amorphous Sn39Ge7Te54; ML-r²SCAN with HSE06's shift (remark: a learned potential made the glass; this method failed a lab check); predicted Tauc-plot optical bandgap: 0.44 eV
Ca2BiWO6 (#8); ML-r²SCAN+U and HSE06; high-frequency dielectric constant: 4.79
junction between In0.1875Al0.125Ga0.6875As0.4375P0.5625 and ZnS1−xSex (x = 0.75) grown on Ge(110); ML-HSE06 + SOC (remark: this method failed a lab check); valence-band offset (first layer minus the second layer): 0.77 eV
ordered Mg0.8Cd0.2S (#119), point defect V_{Cd}; ML-HSE06 (remark: further charges may be stable); (0/-) defect level above the top of the valence band: 1.51 eV
Ag2CuPSe4 (I-4), neutral Cu vacancy, Cu-rich; ML-r²SCAN; energy of formation: 0.18 eV
SrOs2As2 (#139); ML-r²SCAN; shear modulus: 39.6 GPa
a-Si-Al-O-N (cation ratio Si:Al = 76:24, N/(N+O) = 0.15); ML-r²SCAN+rVV10 (remark: a learned potential made the glass); Young modulus: 101 GPa
CaPr3Al12Ag4B4 (0001) (#156); ML-r²SCAN; r²SCAN ΔE_ads(N): -0.93 eV